Estimates, from a fitted model

For each compound: ML-estimated bulk modulus B [gigapascals]; ML-estimated formation enthalpy [eV/atom]; ML-estimated total thermal conductivity [W m⁻¹ K⁻¹]
Rb0.27Li1.73MgC2O6 = 64 -2.18 2.80
Cs9Te2 = 3.49 -0.57 3.31
RhGe2 (Pmmn) = 149 -0.41 16.6
KLuO2 = 91 -3.08 5.8
Ti2Zr = 98 -0.04 16.3
Tm2Ir2S7 (Fd-3m) = 110 -1.29 4.30
Mn2SiOs3Se10 = 61 -0.48 2.16
TiPPd = 168 -1.00 5.5